Estimated by a model fitted to DFT

When Pnnm PtGe2(110) on Fd-3m C(110) is calculated with ML-predicted r²SCAN+rVV10 (remark: this method failed a lab check: work of separation), the ideal work of separation (W$_{sep}$) is 2.8 J m-2.
When rhombohedral LaAlO$_3$ (01-12) with a cubic NaCl (100) overlayer is calculated with ML-predicted r²SCAN+rVV10, the ideal work of separation (W$_{sep}$) is 0.6 J m-2.